Zr$_{3}$Ni$_{12}$Al (space group No. 123)
functional: ML-r2SCAN
plasma frequency ω$_{p}$: 2.25 eV

Ca$_{4}$IrHg (space group No. 2)
functional: ML-r2SCAN
plasma frequency ω$_{p}$: 2.46 eV

CaRuIrSi$_{2}$ (space group No. 119)
functional: ML-r2SCAN
plasma frequency ω$_{p}$: 4.35 eV

Zn$_{2}$CuGe$_{3}$Sb$_{3}$As$_{3}$ (space group No. 4)
functional: ML-r²SCAN+rVV10
plasma frequency ω$_{p}$: 2.59 eV